This document contains no calculations or measurements, only machine-learned estimates of what each named method would give. Some random noise has been added.

Within ML-estimated r2SCAN, the dopant segregation energy (positive if the dopant prefers the semiconductor interior to every interface site) for LaH2 on Si(111) with an interstitial Ti atom at the interface (remark: an idealized interface) comes to 0.1 eV.
Turning to the C_N substitutional defect immediately neighbouring the N interstitial in bulk hexagonal BN, the ML-estimated HSE06 binding energy (drop in energy from two distant neutral defects to one neutral pair) amounts to 1.6 eV.
System: the first-neighbour pair formed by an extra Au atom between lattice sites and interstitial Nb in bulk 2H-WSe2; functional: ML-estimated HSE06; defect-pair binding energy (all species neutral, positive for attraction): about 0.84 eV.
Next is Zr at an interstitial site at the plane of contact between YZn3 and Si(110) (remark: an idealized interface), where ML-estimated r2SCAN puts the segregation energy (best interface site versus semiconductor bulk, negative values favour pile-up) at -2.09 eV.
Evaluating the relaxed separation work for Ni(001) on rutile-type RuO2(110) with Ti at 7.7 atoms per nm² between them (remark: not checked against measurements) with ML-estimated r2SCAN gives about 2.3 J/m².
Question: For substitutional H on the O site next to one Pt atom in place of a host Al atom in LaAlO3, what is the pair binding strength (energy by which the neutral pair lies below its separate neutral constituents) in ML-estimated HSE06? Answer: 1.1 eV.
Method: ML-estimated r2SCAN+rVV10; property: relaxed work of adhesion; structure: NiAl(110)/rutile-type MgF2(100) with 0.54 ML of O between film and substrate (remark: this method failed a lab check: a work of adhesion's change between two substrates); value: about 0.6 J/m².
The short answer is that the ML-estimated r2SCAN+rVV10 relaxed separation work (lower of the values for leaving the impurity on the film or on the substrate) for Cd(0001) bonded to BaWO4(001) (scheelite structure) with 7.9e14 O atoms per square centimetre in between (remark: this method failed a lab check: a work of adhesion's change between two substrates) is about 0.9 J/m2.
The ML-estimated HSE06 functional places the pair binding energy (energy of the isolated neutral defects minus that of the neutral pair) for a pair of adjacent defects in Ge (Fd-3m) comprising the Cl_i defect and an interstitial Zn atom at 0.8 eV.
Q: What is the ML-estimated HSE06 binding energy (separated minus paired, all defects neutral) for the 1NN complex of interstitial Cl with a single Au interstitial in germanium? A: 1.2 eV.
Question: For the Tl(0001)/Al-ended AlB2(0001) (aluminium diboride structure) interface with C at 7.2 atoms per nm² (remark: not checked against measurements), what is the relaxed work of separation (cost per unit area of detaching the film, with the impurity on the more favourable face) in ML-estimated r2SCAN? Answer: 0.99 J/m².
